Calculated results with some random noise added

[approximate HSE06] zinc-blende CdTe (space group F-43m), complex of Cl replacing a Te atom and P on the Te site: neutral binding energy = 1.65 eV
[approximate HSE06] 2H-WS2 (space group P63/mmc), O_S-Ta_W pair: energy lowering upon pairing, O_S(0) + Ta_W(-1) → O_S–Ta_W(-1) = 0.26 eV
[approximate HSE06] polar orthorhombic HfO2, substitutional N on the O site next to Si occupying one Hf site: neutral-state association energy = 0.03 eV
[approximate HSE06] cubic Y2O3 (space group Ia-3), 1NN complex of the Hf-on-Y substitution with a vacancy left by a missing O atom: pair binding energy (Hf_Y(0) + v_O(-1) → Hf_Y–v_O(-1)) = 0.24 eV
[approximate HSE06] YOF (space group R-3m), Si_Y + V_Y complex [-2], rhombohedral: migration barrier (within the (0 0 1) plane) = 2.88 eV
[approximate HSE06] c-In2O3, 1NN complex of Hf at a site normally held by In with one W atom in place of a host In atom: binding energy evaluated at the conduction band's bottom = -0.52 eV
[approximate r2SCAN] TiSi2 (space group Fddd), P(Si) diffusing via V(Si), C54: energy barrier for diffusion (excluding formation) (along [1 0 0]) = 0.62 eV
[approximate HSE06] silicon, Se at a site normally held by Si next to Au occupying one Si site: binding energy (positive if they attract) (Au_Si(0) + Se_Si(+1) → Au_Si–Se_Si(+1)) = 1.52 eV
[approximate HSE06] wurtzite AlN, C at a site normally held by N and the Ge-on-Al substitution on neighbouring sites: neutral-state association energy = 5.19 eV
[approximate HSE06] crystalline InGaZnO4, with Ga and Zn ordered in rows, Ga at a Zn site paired with an O interstitial: binding energy (attraction positive) for Ga_Zn(+1) + O_i(-2) → Ga_Zn–O_i(-1) = 1.26 eV
[approximate HSE06] h-BN (space group P63/mmc), Mg on B's site next to a vacancy of B (remark: Mg_B–v_B(-2) may not be converged; Mg_B–v_B can rearrange into a lower defect; v_B can rearrange into a lower defect): binding energy for Mg_B(-1) + v_B(-1) → Mg_B–v_B(-2) = 1.07 eV
[approximate HSE06] wurtzite GaN, nearest-neighbor pair of Mg replacing a Ga atom and substitutional Ca on the Ga sublattice: binding energy for Ca_Ga(0) + Mg_Ga(-1) → Ca_Ga–Mg_Ga(-1) = 0.24 eV
[approximate r2SCAN] ZnS (space group F-43m), In on interstitial sites, q = +3, zinc-blende (remark: In r2SCAN a form with the displaced host atom further from the guest, or the host further rearranged, lies up to 0.3 eV below the lowest compact form): migration barrier (in all three dimensions) = 1.7 eV
[approximate HSE06] 4H-SiC, pair made of a substitutional vanadium impurity at the silicon site and a carbon interstitial: (+1/+2) charge transition level above the VBM = 0.83 eV
[approximate HSE06] β-Si3N4, vacancy of Si next to interstitial O (remark: v_Si–O_i(-4) may not be converged; v_Si–O_i can rearrange into a lower defect): (-3/-4) level measured from the valence band maximum = 3.03 eV
[approximate HSE06] baddeleyite (ZrO2), nearest-neighbour configuration of one Sc atom in place of a host Zr atom and one C atom in place of a host O atom (remark: C_O–Sc_Zr(+3) has rearranged away from the named sites): distance of the +5/+3 level below the conduction band = 2.56 eV
[approximate HSE06] cubic diamond (C), Mg on C's site next to Mg on C's site: pair binding energy (Mg_C(-1) + Mg_C(-1) → Mg_C–Mg_C(-2)) = 4.32 eV
[approximate r2SCAN] W, interstitial H, bcc: diffusion barrier (in all three dimensions) = 0.25 eV
[approximate HSE06] SrTiO3, Zn(i) [+2], tetragonal: energy barrier for diffusion (excluding formation) (in all three dimensions) = 1 eV
[approximate HSE06] diamond-cubic Ge, C in place of one Ge atom beside substitutional Bi on the Ge sublattice: transition level above valence band (0/-1) = 0.75 eV
[approximate HSE06] SiGe, ordered as zinc blende (the real alloy is random), complex of substitutional Sb on the Si sublattice and the Si vacancy (remark: Sb_Si–v_Si(-1) can rearrange into a lower defect; Sb_Si–v_Si(-2) can rearrange into a lower defect; Sb_Si–v_Si can rearrange into a lower defect): transition level below conduction band (-1/-2) = 0.44 eV
[approximate HSE06] β-Ga2O3, vacancy left by a missing O atom in the first coordination shell of a single Ga vacancy (remark: a lower state of v_Ga–v_O(+2) may be missing; v_Ga–v_O can rearrange into a lower defect; v_Ga can rearrange into a lower defect): complex binding energy, v_Ga(0) + v_O(+2) → v_Ga–v_O(+2) = 2.34 eV
[approximate HSE06] hafnon, HfSiO4, F on O's site next to N on O's site: +2/+1 charge-state transition energy above the VBM = 0.7 eV
[approximate r2SCAN] Al (space group Fm-3m), vacancy-mediated Zn_Al (V_Al partner), fcc: rate-limiting migration barrier (in all three dimensions) = 1 eV